Surrogate-model predictions

Task: estimate the ML-hybrid DFT (HSE06) result for a Pt–C defect pair (Pt_Si–C_i) in 4H-SiC [P63mc] (remark: shallow levels aren't counted).
Answer: transition level ε(+/2+) measured from the VBM 0.39 eV

Q: What does ML-estimated hybrid DFT (HSE06) give for a Ta–Fe defect pair (Ta_Hf–Fe_i) in m-HfO2 (remark: shallow levels aren't counted)?
A: The transition level ε(0/+) measured from the VBM is 4.42 eV.

Q: What does ML-predicted hybrid DFT (HSE06) give for a F–Li defect pair (F_O–Li_Si) in alpha-quartz SiO2 (remark: shallow levels aren't counted)?
A: The transition level ε(-/0) measured from the VBM is 2.52 eV.

Task: estimate the surrogate hybrid DFT (HSE06) result for a S–N defect pair (S_O–N_i) in monoclinic ZrO2 (remark: shallow levels aren't counted).
Answer: transition level ε(3+/5+) measured from the VBM 1.19 eV

Task: estimate the ML-predicted hybrid DFT (HSE06) result for Fe on Al's site next to La on Al's site in alpha-Al2O3 [R-3c] (remark: shallow levels aren't counted).
Answer: transition level ε(-/0) measured from the VBM 4.3 eV

Q: What does ML-estimated hybrid DFT (HSE06) give for a Cu–N defect pair (Cu_i–N_i) in diamond cubic Si [Fd-3m] (remark: shallow levels aren't counted)?
A: The transition level ε(0/+) measured from the VBM is 0.14 eV.

Q: What does estimated hybrid DFT (HSE06) give for a Te–Zr defect pair (Te_O–Zr_Ga) in beta-Ga2O3 [C2/m] (remark: shallow levels aren't counted)?
A: The transition level ε(3+/5+) measured from the VBM is 0.64 eV.

Task: estimate the estimated hybrid DFT (HSE06) result for a Ge–Mn defect pair (Ge_Ga–Mn_Ga) in wurtzite GaN (remark: shallow levels aren't counted).
Answer: transition level ε(0/+) measured from the VBM 1.17 eV